Predictions of a model fitted to DFT for possibly hypothetical materials:

With ML-HSE06 + SOC, we obtain for the AlAs0.8125P0.1875–AlP heterointerface, (001) orientation, at the in-plane lattice constant of GaAs (remark: this method failed a lab check) a conduction band step from AlAs0.8125P0.1875 to AlP of -0.35 eV.
With ML-HSE06 + SOC, we obtain for the Al0.75Ga0.25P–Al0.9375Ga0.0625As0.0625P0.9375 heterointerface, (001) orientation, at the in-plane lattice constant of GaAs0.125P0.875 (remark: this method failed a lab check) a conduction band step from Al0.75Ga0.25P to Al0.9375Ga0.0625As0.0625P0.9375 of -0.11 eV.
Calculations on orthorhombic AgLaAs2 (Pnma) with ML-r²SCAN yield a predicted E_gap of 0.00 eV.
Calculations on the (411) surface of Nb2Zn2Cu3Ni (Im-3m) with ML-r²SCAN yield an electron work function of 4.28 eV.
With ML-r²SCAN, we obtain for the Y impurity in Co at T = 750 K a GB segregation free energy of -1.49 eV.
Calculations on rhombohedral Ni3S2(01-12) on trirutile Bi2MgO6(110) with ML-r2SCAN+rVV10 (remark: this method failed a lab check) yield a work of separation of 2.71 J/m2.
Calculations on amorphous Sn0.47In0.34Mg0.19O1.64 with ML-r²SCAN (remark: a learned potential made the glass) yield a static dielectric constant of 14.7.
With ML-r2SCAN+rVV10, we obtain for cubic Bi11Ag8Er10Sb (Pm-3m) a free-carrier plasma frequency of 1.71 eV.